Machine-learning estimates, not calculations

Within estimated r2SCAN+rVV10, Pm-3m ZrIr3(100) on a P6_3/mmc Pt2B(10-10) substrate is found to have a W_sep of 4.52 J m⁻². the rutile-structured SnO2(110)/Cd(0001) interface was studied in estimated r2SCAN+rVV10 (remark: this method failed a lab check: a work of adhesion's change between two substrates), where its W_sep equals 1.1 J m⁻². F-43m BN(110) on a C2/m SrBi2O4(100) substrate was studied in estimated r2SCAN+rVV10, where its W_sep equals 0.82 J m⁻². Pnma Nb2C(100) on a P6_3/mmc Ru(10-11) substrate was studied in estimated r2SCAN+rVV10, where its W_sep equals 4.42 J m⁻². P4_2/mnm Ti2N(110) on a R3m NiS(10-11) substrate was studied in estimated r2SCAN+rVV10, where its W_sep equals 4.56 J m⁻². Pm-3n Mo3Si(100) on I-42m Cu2CdSnS4(001) was studied in estimated r2SCAN+rVV10 (remark: this method failed a lab check: work of separation), where its W_sep equals 2.33 J m⁻². Within estimated r2SCAN+rVV10, Pnma NiSi(001) on an I4/mcm Fe2B(001) substrate is found to have a W_sep of 3.91 J m⁻². Within estimated r2SCAN+rVV10, Pm-3m ScPt(110) on a C2/m In2Ge2O7(010) substrate (remark: this method failed a lab check: work of separation) is found to have a W_sep of 2.74 J m⁻². Within estimated r2SCAN+rVV10, P6_3/mmc Zr2InN(10-10) on an I4_1md NbP(103) substrate is found to have a W_sep of 2.4 J m⁻². Within estimated r2SCAN+rVV10, Fm-3m Co2MnGa(110) on Cmcm YSi(111) is found to have a W_sep of 2.88 J m⁻². Within estimated r2SCAN+rVV10, Pm-3m Ti3AlN(100) on Pm-3m BaMoO3(100) is found to have a W_sep of 4.65 J m⁻². Pm-3m RuAl(111) on a P-3m1 Sc2C(0001) substrate was studied in estimated r2SCAN+rVV10, where its W_sep equals 3.86 J m⁻².